## amorphous Zr36Ti31Al17Ta16 oxide
ML-r2SCAN+rVV10 results
remark: a learned potential made the glass
modulus of elasticity in tension: 126 GPa

## CZGS (Cu2ZnGeS4) (No. 111)
ML-DFT (r2SCAN) results
remark: without LO-TO splitting
highest phonon wavenumber at q = 0 (without LO–TO splitting): 378 cm^-1